Learned estimates of DFT results for materials that may not exist (not first-principles results)

ML-r2SCAN+rVV10 with HSE06 band edges predicts that the RbLuS2(10-14)/cubic GeTe(100) heterojunction, lattice match 2 has a valence band offset (RbLuS2 relative to GeTe) of -1.86 eV.

ML-r2SCAN+rVV10 gives glassy Y2O3-HfO2-SiO2-La2O3 (26.3 mol% SiO2, 25 mol% Y2O3 and 6.6 mol% La2O3, balance HfO2) (remark: a learned potential made the glass) a formation energy per atom of -3.65 eV atom⁻¹.

ML-r2SCAN+rVV10 with HSE06 band edges gives Ni3S2(01-12) on top of AlP(110) (remark: this method failed a lab check) an electron injection barrier of 0.89 eV.

ML-DD-RSH-CAM with spin-orbit coupling gives CdAlSbS [Cc] a predicted band-gap energy of 1.70 eV.

ML-DD-RSH-CAM predicts that interstitial H in BaSnS3 [Pnma] (remark: further charges may be stable) has a trap level Et − Ev (0/−) of 1.99 eV.

ML-r2SCAN+rVV10 with HSE06 band edges predicts that K(110) on Y2Si2O7(110) (thortveitite structure) has an electron injection barrier of 1.23 eV.

ML-r²SCAN predicts that Bi4Ac8As3P6S3 [I-4m2, #119] has a bare plasma frequency ωpl of 3.47 eV.

ML-r2SCAN+rVV10 gives a Sn(110)/Pd4S(001) stack (remark: this method failed a lab check) an ideal work of separation (W_sep) of 3.23 J/m².

ML-r2SCAN+rVV10 predicts that glassy As54Ge27Se19 (remark: a learned potential made the glass) has a material density of 4.81 g/cm3.

ML-r²SCAN predicts that Cu2MgHfO4 [Pnnm] has a shear modulus of elasticity of 49 GPa.

ML-r2SCAN+rVV10 gives glassy SiO2-B2O3-Li2O (20.9 mol% B2O3 and 5.7 mol% Li2O, balance SiO2) (remark: a learned potential made the glass) a modulus of elasticity of 49.9 GPa.

ML-HSE gives Mn_Mg in magnesium dititanate [Cmcm, #63] (remark: further charges may be stable) a trap level Et − Ev (+/0) of 2.86 eV.